Estimates for ideal, clean interfaces

At the surrogate r2SCAN+rVV10 level, CuZn(110) on Ti-ended Ti2GaC(0001) (211 MAX structure) (remark: this method has passed no lab check, and failed one on pairs that react) shows a work of separation of 4 J/m². At the surrogate r2SCAN+rVV10 level, a film of rock-salt HoS(100) on β′-NbRu(111) shows a work of separation of 2.6 J/m². According to surrogate r2SCAN+rVV10, Rh(001) on C-terminated W₂C(110) (ζ-Fe2N type) (remark: this method has passed no lab check, and failed one on pairs that react) has a work of separation of 4.3 J/m². According to surrogate r2SCAN+rVV10, a film of L12 ScRh₃(110) on α-V₃S(110) has a work of separation of 4 J/m².